# ML estimates (not first-principles results)

[ML-r2SCAN+rVV10 with HSE06 band edges] thortveitite-structured Sc₂Si₂O₇(111) covered by Al₃Sc(111): electron barrier = 1.7 eV
[ML-r2SCAN+rVV10 with HSE06 band edges] lithium metasilicate-structured Li₂SiO₃(100) covered by Pt(001): electron barrier = 4.0 eV
[ML-r2SCAN+rVV10 with HSE06 band edges] orthorhombic perovskite-structured LaGaO₃(120) covered by Pb(111): electron barrier = 2.1 eV
[ML-r2SCAN+rVV10 with HSE06 band edges] orthorhombic perovskite-structured LaInO₃(100) covered by Tl(0001): electron barrier = 1.3 eV
[ML-r2SCAN+rVV10 with HSE06 band edges] orthorhombic perovskite-structured LaInO₃(100) covered by Rh(001): electron barrier = 1.7 eV
[ML-r2SCAN+rVV10 with HSE06 band edges] Cu(111) on SrO(001) (rock salt structure): electron barrier = 2.5 eV
[ML-r2SCAN+rVV10 with HSE06 band edges] HfO₂(210) (polar orthorhombic hafnia type) covered by CuAu(101): electron barrier = 3.0 eV
[ML-r2SCAN+rVV10 with HSE06 band edges] B-type pentoxide-structured Nb₂O₅(111) covered by CuAu(101): electron barrier = 0.7 eV
[ML-r2SCAN+rVV10 with HSE06 band edges] Ti-terminated orthorhombic perovskite-structured CaTiO₃(010) covered by Cu(001): electron barrier = 0.4 eV
[ML-r2SCAN+rVV10 with HSE06 band edges] rutile-structured SnO₂(100) covered by Sb(0001): electron barrier = -0.6 eV
[ML-r2SCAN+rVV10 with HSE06 band edges] Cd(0001) on HfGeO4(001) (scheelite structure): electron barrier = 1.3 eV
[ML-r2SCAN+rVV10 with HSE06 band edges] TiO₂(001) (anatase type) covered by Sb(0001): electron barrier = 0.3 eV
[ML-r2SCAN+rVV10 with HSE06 band edges] Nb(110) on ZrSiO4(100) (zircon structure): electron barrier = 1.7 eV
[ML-r2SCAN+rVV10 with HSE06 band edges] fluorite-structured CaF₂(110) covered by Cu(001): electron barrier = 4.2 eV
[ML-r2SCAN+rVV10 with HSE06 band edges] berlinite-structured AlPO₄(10−12) covered by Zr(0001): electron barrier = 2.5 eV
[ML-r2SCAN+rVV10 with HSE06 band edges] antifluorite-structured Li₂O(110) covered by Ir(111): electron barrier = 4.1 eV
[ML-r2SCAN+rVV10 with HSE06 band edges] Fe(110) on Ta2O5(110) (B-type pentoxide structure): electron barrier = 1.3 eV
[ML-r2SCAN+rVV10 with HSE06 band edges] scheelite-structured PbWO₄(001) covered by Al₃Sc(111): electron barrier = 1.0 eV
[ML-r2SCAN+rVV10 with HSE06 band edges] fluorite-structured CeO₂(110) covered by Pb(111): electron barrier = 0.9 eV
[ML-r2SCAN+rVV10 with HSE06 band edges] orthorhombic perovskite-structured CaSnO₃(001) covered by CuZn(110): electron barrier = 0.7 eV
[ML-r2SCAN+rVV10 with HSE06 band edges] GeO₂(110) (rutile type) covered by Cr(110): electron barrier = 0.7 eV
[ML-r2SCAN+rVV10 with HSE06 band edges] wolframite-structured ZnWO₄(010) covered by Ag(111): electron barrier = 0.7 eV
[ML-r2SCAN+rVV10 with HSE06 band edges] Ta(110) on Ti-ended CaTiO3(010) (orthorhombic perovskite structure): electron barrier = 0.3 eV
[ML-r2SCAN+rVV10 with HSE06 band edges] Zr-terminated orthorhombic perovskite-structured SrZrO₃(101) covered by Sn(100): electron barrier = 1.8 eV
[ML-r2SCAN+rVV10 with HSE06 band edges] BaO-terminated cubic perovskite-structured BaSnO₃(001) covered by Ga(010): electron barrier = -0.5 eV
[ML-r2SCAN+rVV10 with HSE06 band edges] spinel-structured MgGa₂O₄(001) covered by Pt(111): electron barrier = 2.4 eV
[ML-r2SCAN+rVV10 with HSE06 band edges] cuprite-structured Cu₂O(111) covered by Ga(010): electron barrier = 0.9 eV
[ML-r2SCAN+rVV10 with HSE06 band edges] Ir(111) on GaN(10−10) (wurtzite structure): electron barrier = 1.7 eV
[ML-r2SCAN+rVV10 with HSE06 band edges] rock salt-structured NaF(110) covered by Re(0001): electron barrier = 3.3 eV
[ML-r2SCAN+rVV10 with HSE06 band edges] rutile-structured SnO₂(100) covered by Ta(110): electron barrier = -0.5 eV
[ML-r2SCAN+rVV10 with HSE06 band edges] bixbyite-structured Sc₂O₃(110) covered by Cd(0001): electron barrier = 2.2 eV
[ML-r2SCAN+rVV10 with HSE06 band edges] X2 oxyorthosilicate-structured Y₂SiO₅(−111) covered by Zr(0001): electron barrier = 2.0 eV